Properties predicted by machine learning for known or invented materials:

With ML-r²SCAN, we obtain for La2LiTiS5 in Cmc21, no. 36 (300 K) an isotopically pure lattice thermal conductivity of 2.7 W/(m K).
With ML-r2SCAN+rVV10, we obtain for Sr3GeI2 in C2/m, no. 12 a hole mass of 2.4 m_e.
With ML-r2SCAN+rVV10 with HSE06 band edges, we obtain for Mg3P2(110) [Ia-3] with an InP(110) [F-43m] overlayer a valence offset (film less substrate) of 0.6 eV.
Calculations on a boron substitutional in germanium in Fd-3m, no. 227 with an ML model of the study of a defect (r2SCAN, against HSE06's band edges) (remark: further charges may be stable) yield a defect's formation energy in mid-gap, under the growth that favours it of 0.9 eV.
Calculations on Al2O3(01-12) [R-3c] with a CeO2(110) [Fm-3m] overlayer with ML-r2SCAN+rVV10 with HSE06 band edges yield a valence offset (film less substrate) of 0.2 eV.
With ML-r2SCAN+rVV10 with HSE06 band edges, we obtain for MgCN2(01-12) [R-3m] with a CuScS2(11-20) [P3m1] overlayer a valence offset (film less substrate) of 1.8 eV.
With an ML model of a learned potential, we obtain for amorphous Ga0.05As0.37Te0.58 a density of 5.4 g/cm³.
With ML-r²SCAN, we obtain for Sc4GaSbN in Cmcm, no. 63 a formation energy of -1.2 eV per atom.
Calculations on Nd4ZnSe3 in Pm-3m, no. 221 with ML-r²SCAN yield a formation energy of -1.7 eV per atom.
With ML-r²SCAN, we obtain for Sr3ScTa2O9 in P-3m1, no. 164 a bulk modulus of 177 GPa.
With ML-HSE, we obtain for amorphous Al40Si38Sc22 oxide (remark: a learned potential made the glass) an estimated gap with tail states of 5.6 eV.
Calculations on CaLa3Hf2 in Pmc21, no. 26 with ML-r²SCAN yield a plasma frequency of 2.1 eV.